ML estimates for materials that may not exist:

AlGaN2 (0001)–IrGa interface; ML-r2SCAN with HSE06 band edges (remark: this method failed a lab check); electron barrier height: 1.74 eV
InAlP2 (001)–YGe interface; ML-r2SCAN with HSE06 band edges (remark: this method failed a lab check); electron barrier height: 0.86 eV
AlN (0001)–Mo3Ga interface; ML-r2SCAN with HSE06 band edges (remark: this method failed a lab check); electron barrier height: 2.37 eV
GaSb (110)–Pd3P interface; ML-r2SCAN with HSE06 band edges (remark: this method failed a lab check); electron barrier height: 0.40 eV